Values estimated by a neural network.

A15 molybdenum, dilute In dopant by ML-DFT-r2SCAN → impurity solution energy relative to its pure element 0.67 eV
hexagonal Zr (zirconium) (#194), dilute Al dopant by ML-DFT-r2SCAN → impurity solution energy relative to its pure element -0.83 eV
bcc aluminium, dilute Cu dopant by ML-DFT-r2SCAN → impurity solution energy relative to its pure element -0.09 eV
hexagonal Ag (elemental silver) (#194), dilute Au dopant by ML-DFT-r2SCAN → impurity solution energy relative to its pure element -0.05 eV